Estimates, from a fitted model

Columns: ML-estimated shear modulus μ [GPa]; ML-estimated heat conductivity [W/(m K)]
RhAg4 38.4 80
Hf0.705Zr0.045Ta0.247Nb0.003C0.97 206 27.4
Zn7Co 49.8 39.0
Co3Al2(GeO4)3 89 4.37
Ni0.4Co0.6 (Fd-3m) 82 139
CrMnS4 36.8 3.44
FeNbV 79 17.5
Eu2Y3CdSb5 29.4 1.60
Fe2HAl 76 16.3
Mo4Ce2Al3C3 86 17.1
FeVNi 77 18.3
FeCoMo 96 17.6
Eu3CrCd6CoP8 32.7 1.65
CaCoF4 35.9 2.78
AlVCu2 58 22.6
MoC 238 130
LiEuF4 33.1 3.55
Zn6RuSiNb4 83 8.0
CeTi 18.1 10.5
Sm2Hf2O7 94 1.96
Cu1.31Zn0.69O 28.3 2.42
Ne0.97W0.03 1.99 4.26
SrH4SO6 15.2 1.04
YTa2C 68 23.4